{"compound": "bismuth selenide monolayer/Nb₂CS₂", "method": "ML-r²SCAN+rVV10 with HSE06 band edges", "remark": "this method failed a lab check", "barrier height Φ_Bn [eV]": 0.17}
{"compound": "hexagonal vanadium aluminum carbide (0001)/cubic LaMg₂(111) interface, lattice match 2", "method": "ML-r²SCAN+rVV10", "remark": "this method failed a lab check", "ideal work of separation [J/m^2]": 2.89}
{"compound": "PbTiO3/AgNbO3 on LSAT(001)", "method": "an ML model of a dielectric-dependent hybrid+SOC", "remark": "this method failed a lab check", "conduction band offset ΔE_c (positive if lower in PbTiO₃) [eV]": -0.54}
{"compound": "cubic tetrairon nitride (100)/tetragonal PrSF(001) interface", "method": "ML-r²SCAN+rVV10 with HSE06 band edges", "remark": "this method failed a lab check; 4f levels left out", "barrier height Φ_Bn [eV]": -0.14}
{"compound": "Au2Al3O6", "space_group": "P-62m", "system": "(10-10) surface", "method": "ML-r2SCAN", "surface energy γ [J/m^2]": 1.01}
{"compound": "BiCu4O4", "space_group": "P-1", "system": "(131) surface", "method": "ML-RPBE", "DFT-RPBE CO adsorption energy [eV]": -0.72}
{"compound": "Ta₃Rh electrode on a-SiO₂", "method": "ML-r2SCAN", "remark": "a learned potential made the glass", "work of adhesion W_ad for rigid separation [J/m^2]": 2.04}
{"compound": "interface of In₀.₃₇₅Al₀.₅Ga₀.₁₂₅As₀.₅₆₂₅P₀.₄₃₇₅ with zinc selenide grown on ZnSe₀.₅Te₀.₅(001)", "method": "ML-HSE06+SOC", "remark": "this method failed a lab check", "conduction band offset ΔE_c (positive if lower in In₀.₃₇₅Al₀.₅Ga₀.₁₂₅As₀.₅₆₂₅P₀.₄₃₇₅) [eV]": -0.19}
{"compound": "(112̄0) rhombohedral Y₄SeB surface", "space_group": "R3m", "method": "ML-r2SCAN", "vacuum work function [eV]": 2.88}
{"compound": "Mg3ZnS4", "space_group": "P-4m2", "system": "at 300 K", "method": "ML-r²SCAN+rVV10", "lattice thermal conductivity without isotope scattering [W/(m K)]": 17.7}
{"compound": "rhombohedral Ti₅Si₂N₈", "space_group": "R3̄m", "system": "neutral vacancy on the N sublattice, at the N-rich extreme", "method": "ML-r2SCAN", "E_form [eV]": 3.07}
{"compound": "interface of Y₀.₅Bi₀.₅ScO₃ with PbZr₀.₇₅Sn₀.₂₅O₃ grown on KTaO₃(001)", "method": "an ML model of a dielectric-dependent hybrid+SOC", "remark": "this method failed a lab check", "conduction band offset ΔE_c (positive if lower in Y₀.₅Bi₀.₅ScO₃) [eV]": -1.33}
{"compound": "La2O2Po", "space_group": "P-3m1", "system": "(01-11) surface", "method": "ML-r2SCAN", "E_vac − E_VBM [eV]": 3.72}
{"compound": "rhombohedral InY₂S", "space_group": "R3̄m", "method": "ML-r2SCAN", "predicted band gap [eV]": 0.00}
{"compound": "Zn in Pt at 600 K", "method": "ML-r2SCAN", "grain boundary segregation free energy [eV]": 0.01}
{"compound": "rhombohedral bismuth telluride (0001) deposited on cubic lithium chloride (100)", "method": "ML-r²SCAN+rVV10 with HSE06 band edges", "valence band offset ΔE_v (positive if lower in LiCl) [eV]": 2.60}
{"compound": "trigonal Cu₂In₄V₃H₃O₁₅", "space_group": "P3̄", "method": "ML-r²SCAN+U", "effective mass of holes [m_0]": 11.0}
{"compound": "cubic ScGdMg₃", "space_group": "Pm3̄m", "method": "ML-PBEsol", "room-temperature resistivity [μΩ-cm]": 51}
{"compound": "LiPaSeS2", "space_group": "P21/m", "method": "ML-r²SCAN+rVV10", "electron band mass [m_0]": 10.9}
{"compound": "non-crystalline Ge–Te–Se (30 at.% Ge, 43 at.% Te and 27 at.% Se)", "method": "an ML model of a learned potential", "ρ [g/cm^3]": 4.83}
{"compound": "bcc Hf", "system": "N as a dilute alloying solute", "method": "ML-r2SCAN", "dissolution energy from the elemental solute [eV]": -1.26}
{"compound": "triclinic PuTh₃N₆", "space_group": "P1̄", "method": "ML-r2SCAN", "effective mass of holes [m_0]": 4.0}
{"compound": "monoclinic NbLa₂KO₆", "space_group": "C2/m", "method": "ML-HSE06", "predicted band gap [eV]": 5.24}
{"compound": "Cs2Mg3H8", "space_group": "C2/m", "method": "ML-r2SCAN", "effective mass of holes [m_0]": 1.63}
{"compound": "Sr2SiS4", "space_group": "Ama2", "method": "ML-r²SCAN+rVV10", "effective mass of holes [m_0]": 1.84}
{"compound": "(101̄0) hexagonal Zn₃Ni surface", "space_group": "P6₃cm", "method": "an ML model of the study of adsorption in HSE06 (starting from r²SCAN+rVV10's structures)", "HSE06 adsorption energy of O [eV]": 0.54}
{"compound": "crystalline Mo3LuN4 on amorphous ZrO2", "method": "ML-r2SCAN", "remark": "a learned potential made the glass", "work of adhesion W_ad for rigid separation [J/m^2]": 2.49}
{"compound": "monoclinic Ag₃Sc₃Ra₂BaTe₉", "space_group": "P2₁/c", "method": "ML-r2SCAN", "remark": "without LO-TO splitting", "maximum zone-center phonon frequency (no LO-TO splitting) [1/cm]": 226}
{"compound": "monoclinic Sr₂Si₂AsP₃", "space_group": "P2/m", "method": "ML-r2SCAN", "bulk modulus B_0 [GPa]": 56}
{"compound": "cubic SnThBa₂O₆", "space_group": "Fm3̄m", "system": "neutral vacancy on the Sn sublattice, at the Sn-rich extreme", "method": "ML-r2SCAN", "E_form [eV]": 11.04}
{"compound": "RbCa6CrS9N2", "space_group": "Pc", "system": "(010) surface", "method": "ML-LDA", "surface energy γ [J/m^2]": 0.49}
{"compound": "cubic silver chloride (110) deposited on orthorhombic lanthanum ferrite (100)", "method": "ML-r²SCAN+rVV10 with HSE06 band edges", "valence band offset ΔE_v (positive if lower in LaFeO₃) [eV]": -0.15}